According to ML-HSE06 hybrid DFT, Cs3GeMoIrO3F7 (P1, No. 1) has an electronic permittivity of 2.8.
According to ML-r2SCAN meta-GGA, the (31-1) facet of Ag2Pd3Y2 (C2/m, No. 12) has a surface energy of 1.1 J/m2.
According to ML-r2SCAN with HSE06 band edges, Cu vacancy in Cu6GeWSe8 (P63mc) (in the growth that favours it most) (remark: further charges may be stable) has a formation energy with Fermi level in mid gap of 0.2 eV.
At the ML-r2SCAN+rVV10 level, AlGeYS (P3m1, No. 156) shows an estimated band gap of 0.4 eV.